ML-r2SCAN+rVV10 and PBEsol+U gives monoclinic CrPTeS3 (space group C2/m) an IR intensity of the most intense mode of 577 km/mol.